Properties predicted by machine learning (not first-principles results).

crystal & symmetry & functional & estimated band gap Eg [eV] \\
\hline
barium arsenide (BaAs₂) & No. 33 & ML-HSE06 & 1.1 \\